Neural-network predictions.

ML-r2SCAN meta-GGA predicts that the (010) facet of IrPt₂B (space group Cmcm) has a surface formation energy of 1.8 J/m2.